# A fitted model's guesses for known or invented materials

formula & symmetry & system & functional & remark & result \\
\hline
tetragonal Ba$_{2}$CrF$_{6}$ & P4$_{2}$/mnm, no. 136 & - & ML-r2SCAN+U shifted to the HSE06 gap & - & optical birefringence (λ → ∞) 0.0097 \\
rhombohedral TiAlFe$_{9}$Co$_{19}$ & R-3m, no. 166 & - & ML-r2SCAN & - & cohesive energy (E$_{coh}$) 4.83 eV per atom \\
tetragonal Pa$_{2}$SiO$_{2}$ & I4/mmm, no. 139 & - & ML-PBEsol & - & crystallographic density D$_{x}$ 10.8 g/cm3 \\
tetragonal YRh$_{4}$Ge$_{4}$ & P4$_{2}$/nmc, no. 137 & - & ML-r2SCAN & - & total solar absorptance of an opaque surface 45.9 % \\
hexagonal TiVSiC & P6$_{3}$mc, no. 186 & neutral carbon vacancy & ML-PBEsol & - & change in net magnetic moment per vacancy -0.003 μB \\
body-centered tetragonal indium(101)/hexagonal potassium arsenide (10-10) stack, coincidence cell 2 & - & - & ML-r2SCAN+rVV10 & - & d$_{min}$ (film–substrate) 2.79 Å \\
monoclinic Ba$_{2}$AgOF$_{6}$ & Cc, no. 9 & - & ML-r2SCAN+U shifted to the HSE06 gap & - & birefringence at 589 nm 1.21 \\
Ca4GeP4 & P42/nmc & - & ML-r2SCAN & - & transverse elastic wave velocity v$_{t}$ 3.49 km/s \\
trigonal La$_{2}$TeS$_{2}$ & P-3m1, no. 164 & - & ML-r2SCAN and r2SCAN+rVV10 & - & optical birefringence 0.019 \\
tetragonal Ca$_{10}$Al$_{8}$Cu$_{2}$Au & P4/mmm, no. 123 & - & ML-r2SCAN & - & ε$_{2}$ at 1 eV excluding the intraband (Drude) term 21.2 \\
amorphous Ta91La9 oxide & - & - & ML-r2SCAN with HSE06's shift & a learned potential made the glass; this method failed a lab check & refractive index n at λ = 633 nm 2.096 \\
cubic ThMnCu$_{4}$ & F-43m, no. 216 & - & ML-r2SCAN & - & B/G 2.84 \\